ML-r2SCAN+rVV10 with HSE06 band edges predicts that a Pd(111) contact to SnSe2 monolayer (remark: this method failed a lab check) has a Schottky barrier Φn of 0.15 eV. ML-r2SCAN+rVV10 with HSE06 band edges gives a Pt(100) contact to PtTe2 monolayer (remark: this method failed a lab check) a Schottky barrier Φn of 1.00 eV. ML-r2SCAN+rVV10 with HSE06 band edges predicts that an Au(110) contact to MoSSe monolayer (Se side down) (remark: this method failed a lab check) has a Schottky barrier Φn of 0.74 eV. ML-r2SCAN+rVV10 with HSE06 band edges predicts that a Cu(110) contact to phosphorene monolayer (remark: this method failed a lab check) has a Schottky barrier Φn of 0.44 eV. ML-r2SCAN+rVV10 with HSE06 band edges gives a PdTe2 contact to PdS2 monolayer (remark: this method failed a lab check) a Schottky barrier Φn of 0.73 eV. ML-r2SCAN+rVV10 with HSE06 band edges gives monolayer phosphorene on RhTe2 (remark: this method failed a lab check) a Schottky barrier Φn of 1.08 eV. ML-r2SCAN+rVV10 with HSE06 band edges predicts that monolayer GeSe on PdBi2 (remark: this method failed a lab check) has a Schottky barrier Φn of 0.73 eV. ML-r2SCAN+rVV10 with HSE06 band edges predicts that a NiTe2 contact to MoSSe monolayer (Se side down) (remark: this method failed a lab check) has a Schottky barrier Φn of 0.96 eV. ML-r2SCAN+rVV10 with HSE06 band edges predicts that a VN(100) contact to PdSe2 monolayer (remark: this method failed a lab check) has a Schottky barrier Φn of 0.55 eV. ML-r2SCAN+rVV10 with HSE06 band edges gives monolayer PbI2 on Re(0001) (remark: this method failed a lab check) a Schottky barrier Φn of -0.09 eV. ML-r2SCAN+rVV10 with HSE06 band edges predicts that a Ti2CCl2 contact to InSe monolayer (remark: this method failed a lab check) has a Schottky barrier Φn of 0.70 eV. ML-r2SCAN+rVV10 with HSE06 band edges predicts that monolayer HfSe2 on NbSe2 (remark: this method failed a lab check) has a Schottky barrier Φn of 0.88 eV. ML-r2SCAN+rVV10 with HSE06 band edges gives a Cu(111) contact to HfSe2 monolayer (remark: this method failed a lab check) a Schottky barrier Φn of 0.17 eV. ML-r2SCAN+rVV10 with HSE06 band edges predicts that monolayer GaSe on CoSi2(111) (remark: this method failed a lab check) has a Schottky barrier Φn of 1.76 eV. ML-r2SCAN+rVV10 with HSE06 band edges predicts that an AuAl2(111) contact to TiS3 monolayer (remark: this method failed a lab check) has a Schottky barrier Φn of 0.13 eV. ML-r2SCAN+rVV10 with HSE06 band edges gives monolayer WSSe (Se side down) on Sb(0001) (remark: this method failed a lab check) a Schottky barrier Φn of 0.78 eV. ML-r2SCAN+rVV10 with HSE06 band edges predicts that a Ta(100) contact to PtS2 monolayer (remark: this method failed a lab check) has a Schottky barrier Φn of 2.07 eV. ML-r2SCAN+rVV10 with HSE06 band edges gives a Ti2CCl2 contact to WSi2N4 monolayer (remark: this method failed a lab check) a Schottky barrier Φn of 2.00 eV. ML-r2SCAN+rVV10 with HSE06 band edges gives a Rh(111) contact to WSSe monolayer (Se side down) (remark: this method failed a lab check) a Schottky barrier Φn of 1.14 eV. ML-r2SCAN+rVV10 with HSE06 band edges predicts that a Cu(111) contact to MoSe2 monolayer (remark: this method failed a lab check) has a Schottky barrier Φn of 0.60 eV. ML-r2SCAN+rVV10 with HSE06 band edges gives a ZrTe2 contact to WS2 monolayer (remark: this method failed a lab check) a Schottky barrier Φn of 1.19 eV. ML-r2SCAN+rVV10 with HSE06 band edges gives monolayer SnSe on IrO2(110) (remark: this method failed a lab check) a Schottky barrier Φn of 0.90 eV. ML-r2SCAN+rVV10 with HSE06 band edges predicts that a RuO2(110) contact to BiOCl monolayer (remark: this method failed a lab check) has a Schottky barrier Φn of 0.52 eV. ML-r2SCAN+rVV10 with HSE06 band edges predicts that an Ag(111) contact to ZrSe3 monolayer (remark: this method failed a lab check) has a Schottky barrier Φn of 0.32 eV. ML-r2SCAN+rVV10 with HSE06 band edges predicts that an Ir(111) contact to α-In2Se3 monolayer (octahedral In down) (remark: this method failed a lab check) has a Schottky barrier Φn of -0.28 eV. ML-r2SCAN+rVV10 with HSE06 band edges gives a TiSe2 contact to MoSSe monolayer (Se side down) (remark: this method failed a lab check) a Schottky barrier Φn of 1.67 eV. ML-r2SCAN+rVV10 with HSE06 band edges gives monolayer WS2 on Y(10-10) (remark: this method failed a lab check) a Schottky barrier Φn of 0.64 eV. ML-r2SCAN+rVV10 with HSE06 band edges gives a Ru(0001) contact to Bi2Se3 monolayer (remark: this method failed a lab check) a Schottky barrier Φn of -0.78 eV. ML-r2SCAN+rVV10 with HSE06 band edges predicts that a Ti2CCl2 contact to Sb2Te3 monolayer (remark: this method failed a lab check) has a Schottky barrier Φn of 0.23 eV. ML-r2SCAN+rVV10 with HSE06 band edges predicts that a Pd(100) contact to SnO monolayer (remark: this method failed a lab check) has a Schottky barrier Φn of 2.08 eV. ML-r2SCAN+rVV10 with HSE06 band edges gives monolayer α-In2Se3 (tetrahedral In down) on Re(0001) (remark: this method failed a lab check) a Schottky barrier Φn of 0.14 eV. ML-r2SCAN+rVV10 with HSE06 band edges gives monolayer WS2 on Ni(100) (remark: this method failed a lab check) a Schottky barrier Φn of 0.86 eV.